Machine-learning estimates, not calculations

HfO2 (space group P21/c), Si migration by the interstitial mechanism, monoclinic, charge 0
functional: ML-predicted HSE
migration barrier: 2.15 eV

rutile SnO2 (space group P42/mnm), interstitial palladium (Pd_i) diffusion, net charge +4
functional: ML-r²SCAN
migration barrier: 1.49 eV

NiSi (space group Pnma), Co migration by the vacancy mechanism, orthorhombic, on Si's site, paired with a vacancy of Si
functional: surrogate r²SCAN
migration barrier: 1.77 eV

tetragonal ZrO2 (space group P42/nmc), interstitial manganese (Mn_i) diffusion, doubly positive
functional: ML-estimated HSE
migration barrier: 2.19 eV

LiTaO3 (space group R3c), In migration by the interstitial mechanism, rhombohedral, charge +3
functional: ML-estimated r²SCAN
migration barrier: 2.11 eV

diamond-cubic Si (space group Fd-3m), diffusion of the F_Si-Vac_Si complex, singly positive
functional: surrogate r²SCAN
migration barrier: 2.8 eV

β-Ga2O3 (space group C2/m), interstitial nitrogen (N_i) diffusion, triply negative
functional: ML-estimated HSE
migration barrier: 1.49 eV

hexagonal La2O3 (space group P-3m1), diffusion of the C_O-Vac_O complex, doubly negative
functional: ML-estimated HSE
migration barrier: 2.22 eV

θ-Al2O3 (space group C2/m), interstitial tungsten (W_i) diffusion, net charge +6
functional: ML-estimated r²SCAN
migration barrier: 2.76 eV

wurtzite BeO (space group P63mc), diffusion of the S_O-Vac_O complex, net charge 0
functional: ML-r²SCAN
migration barrier: 5.13 eV

orthorhombic Si2N2O (space group Cmc21), interstitial fluorine (F_i) diffusion, singly positive
functional: ML-estimated HSE
migration barrier: 1.85 eV

bixbyite Y2O3 (space group Ia-3), diffusion of the I_O-Vac_O complex, singly positive
functional: ML-r²SCAN
migration barrier: 2.87 eV